Machine-learning estimates, not calculations

compound, symmetry, case, theory, result
zinc-blende SiGe, F-43m, "N on Si's site next to P on Ge's site, an ordered alloy", ML-estimated HSE06, E_bind for neutral defects (energy released on pairing) 1.53 eV
diamond cubic Si, "Fd-3m, No. 227", H-Be pair (H_i–Be_i), surrogate HSE06, E_bind for Fermi energy at the conduction band edge (energy released on pairing) 1.05 eV
rhombohedral LaAlO3, R-3c, As on Al's site next to Zn on La's site, estimated HSE06, E_bind for As_Al^2- + Zn_La^2- -> (As_Al–Zn_La)^4- (energy released on pairing) 0.09 eV
diamond (C), -, F-vacancy pair (F_i–V_C), ML-predicted HSE06, E_bind for V_C^+ + F_i^- -> (V_C–F_i)^0 (energy released on pairing) 5.01 eV
polar orthorhombic HfO2, "Pca21, No. 29", N-F pair (N_i–F_i), ML-estimated HSE06, E_bind for F_i^- + N_i^+ -> (F_i–N_i)^0 (energy released on pairing) 0.69 eV
h-BN, "P63/mmc, No. 194", Y-Br pair (Y_B–Br_N), estimated HSE06, E_bind for Fermi energy at the valence band edge (energy released on pairing) 0.24 eV
4H-SiC, -, Fe-vacancy pair (Fe_i–V_C), surrogate HSE06, E_bind for V_C^0 + Fe_i^0 -> (V_C–Fe_i)^0 (energy released on pairing) 2.86 eV
hexagonal La2O3, -, Be-Mn pair (Be_i–Mn_La), estimated HSE06, E_bind for Mn_La^- + Be_i^2+ -> (Mn_La–Be_i)^+ (energy released on pairing) 0.95 eV
zinc-blende GaP, "F-43m, No. 216", K-Zn pair (K_i–Zn_Ga), surrogate HSE06, E_bind for neutral defects (energy released on pairing) 2.74 eV
wurtzite ZnO, "P63mc, No. 186", P-La pair (P_O–La_Zn), ML-predicted HSE06, E_bind for neutral defects (energy released on pairing) 1.58 eV
Cu2O, Pn-3m, Hf on Cu's site next to a vacancy of O, ML-predicted HSE06, E_bind for Hf_Cu^0 + V_O^0 -> (Hf_Cu–V_O)^0 (energy released on pairing) 0.32 eV
wurtzite GaN, -, Ga-Cl pair (Ga_i–Cl_N), surrogate HSE06, E_bind for Fermi energy at mid-gap (energy released on pairing) -1.88 eV